# Learned estimates of DFT results for known or invented materials

| Crystal | Functional | Remark | W_sep [J/m2] |
|---|---|---|---|
| RbDyS2(0001) (R-3m)/Sm2O2Te(103) (I4/mmm) | ML-r2SCAN+rVV10 | this method failed a lab check | 0.2 |
| HfO2(001) (P42/nmc)/SnF4(001) (I4/mmm) | ML-r2SCAN+rVV10 | this method failed a lab check | 0.5 |
| ScAs(100) (Fm-3m)/PbTiO3(210) (P4mm) | ML-r2SCAN+rVV10 | this method failed a lab check | 1.4 |
| HfZrO4(001) (P-1) [baddeleyite (001)]/BaSnO3(100) (Pm-3m) | ML-r2SCAN+rVV10 | this method failed a lab check | 2.0 |
| PdCoO2(0001) (R-3m)/SrCaSi(001) (Pnma) | ML-r2SCAN+rVV10 | this method failed a lab check | 3.8 |
| Ti5Si4(101) (P41212)/BaS3(101) (P-421m), lattice match 2 | ML-r2SCAN+rVV10 | this method failed a lab check | 2.9 |
| P4/nmm PrOCl(001) on Pm-3m BaSnO3(100) | ML-r2SCAN+rVV10 | this method failed a lab check | 0.5 |
| Fm-3m ZrO2(110) on Fm-3m CaO(100) | ML-r2SCAN+rVV10 | this method failed a lab check | 1.3 |
| Fm-3m Pt(111) on Pnma Bi2S3(100) | ML-r2SCAN+rVV10 | this method failed a lab check | 1.5 |
| Cr2O3(01-12) (R-3c)/FeGa3(101) (P42/mnm) | ML-r2SCAN+rVV10 | this method failed a lab check | 1.6 |
| CdCl2(0001) (R-3m)/AlF3(01-12) (R-3c) | ML-r2SCAN+rVV10 | this method failed a lab check | 0.2 |
| Ge(110) (Fd-3m)/InGaSb2(001) (P-4m2) [zincblende (100)] | ML-r2SCAN+rVV10 | this method failed a lab check | 1.1 |
| La2O2Te(101) (I4/mmm)/CaMg2Sb2(0001) (P-3m1) | ML-r2SCAN+rVV10 | this method failed a lab check | 1.0 |
| V2C(111) (Pbcn)/TaO2(100) (P42/mnm) | ML-r2SCAN+rVV10 | this method failed a lab check | 2.9 |
| TiSi2(010) (Fddd)/CaCrO4(100) (I41/amd) | ML-r2SCAN+rVV10 | this method failed a lab check | 1.6 |
| Im-3m Na(100) on Fm-3m Al(111) | ML-r2SCAN+rVV10 | this method failed a lab check | 0.9 |
| BaF2(111) (Fm-3m)/BaZrO3(100) (Pm-3m) | ML-r2SCAN+rVV10 | this method failed a lab check | 0.9 |
| ZnSe(110) (F-43m)/BaPd(111) (Cmcm) | ML-r2SCAN+rVV10 | this method failed a lab check | 1.1 |
| In(001) (I4/mmm)/AlNbO4(001) (C2/m) | ML-r2SCAN+rVV10 | this method failed a lab check | 0.3 |
| CdSe(11-20) (P63mc)/BaTiO3(100) (P4mm) | ML-r2SCAN+rVV10 | this method failed a lab check | 0.6 |
| NaF(100) (Fm-3m)/Sr3Sn2O7(100) (Cmcm) | ML-r2SCAN+rVV10 | this method failed a lab check | 0.6 |
| LaNi2(100) (Fd-3m)/BiOF(001) (P4/nmm) | ML-r2SCAN+rVV10 | this method failed a lab check | 1.6 |
| ScB2(10-11) (P6/mmm)/Mg2Ge(111) (Fm-3m) | ML-r2SCAN+rVV10 | this method failed a lab check | 1.4 |
| P63/mmc ScTe(10-10) on I4/m Ga2Te5(121) | ML-r2SCAN+rVV10 | this method failed a lab check | 0.6 |
| Ir3Ge7(100) (Im-3m)/InPO4(011) (Cmcm) | ML-r2SCAN+rVV10 | this method failed a lab check | 1.3 |
| P212121 As2O5(101) on I-42d CuAlS2(101) | ML-r2SCAN+rVV10 | this method failed a lab check | 1.3 |
| MnSe(100) (Fm-3m)/YCuO2(11-22) (P63/mmc) | ML-r2SCAN+rVV10 | this method failed a lab check | 1.1 |
| As2Te3(001) (C2/m)/Cs2TeCl6(110) (Fm-3m) | ML-r2SCAN+rVV10 | this method failed a lab check | 0.2 |
| Im-3m K(100) on I-4 Cu2ZnSnS4(100), fit 2 | ML-r2SCAN+rVV10 | this method failed a lab check | 1.5 |
| CdS(10-10) (P63mc)/CaPtF6(01-12) (R-3) | ML-r2SCAN+rVV10 | this method failed a lab check | 0.4 |
| Cr(110) (Im-3m)/CdZnTe2(100) (P-4m2) [zincblende (110)] | ML-r2SCAN+rVV10 | this method failed a lab check | 1.9 |
| W5Si3(101) (I4/mcm)/Nb3Au(111) (Pm-3n) | ML-r2SCAN+rVV10 | this method failed a lab check | 4.9 |